crystal	space group	method	result
CsAgSe	I4/mmm, tetragonal	ML-r2SCAN+rVV10 and r2SCAN	polaronic binding energy of a conduction electron 20 meV
Mg2Mn5Hg3Te10	P-1	ML-r2SCAN+rVV10 shifted to the HSE06 gap	Δn (long-wavelength limit) 0.075